Rough figures, taken from calculations and perturbed at random

formula, system, functional, remark, binding energy (positive if they attract) (between neutral defects) [eV]
monoclinic hafnium dioxide, S–F complex (SO–FO), approximate HSE06, a level of F_O–S_O may be missing, 0.68